Machine-learning estimates, not calculations

molybdenum mononitride (10-11) [P63mc]/TiAlN2(001) [P4/mmm] [rock salt (100)] interface; ML-r²SCAN+rVV10; W_sep 3 J/m2
vanadium(100) [Im-3m]/molybdenum(110) [Im-3m] interface; ML-r²SCAN+rVV10; W_sep 4.8 J/m2
Cu15Si4(110) [I-43d]/magnesium silicon nitride (100) [Pna21] interface; ML-r²SCAN+rVV10 (remark: this method failed a lab check: work of separation); W_sep 2.2 J/m2
AlTi4N3(0001) [P63/mmc]/zirconium trialuminide (101) [I4/mmm] interface; ML-r²SCAN+rVV10; W_sep 3.7 J/m2
film of platinum(111) on beryllium oxide (10−10); ML-r²SCAN+rVV10 (remark: this method failed a lab check: a work of adhesion's change between two substrates); W_sep 0.8 J/m2
nickel monoboride (111) [Cmcm]/YPt3(100) [Pm-3m] interface; ML-r²SCAN+rVV10; W_sep 4.1 J/m2
zirconium silicon sulfide (001) [P4/nmm]/titanium cobalt antimonide (100) [F-43m] interface; ML-r²SCAN+rVV10 (remark: this method failed a lab check: work of separation); W_sep 1.6 J/m2
scandium trialuminide (100) [Pm-3m]/V8N(100) [P42/mnm] interface; ML-r²SCAN+rVV10; W_sep 4.2 J/m2
film of palladium(111) on Ta-ended tungsten carbide-type tantalum nitride (0001); ML-r²SCAN+rVV10 (remark: this method has passed no lab check, and failed one on pairs that react); W_sep 5.7 J/m2
platinum(110) [Fm-3m]/silicon diselenide (100) [Ibam] interface; ML-r²SCAN+rVV10 (remark: this method failed a lab check: work of separation); W_sep 1.4 J/m2
PtCoO2(11-20) [R-3m]/rhenium(10-10) [P63/mmc] interface; ML-r²SCAN+rVV10; W_sep 3.5 J/m2
Ca4P2O(110) [I4/mmm]/AgCu2PS4(010) [Pmn21] interface; ML-r²SCAN+rVV10; W_sep 0.6 J/m2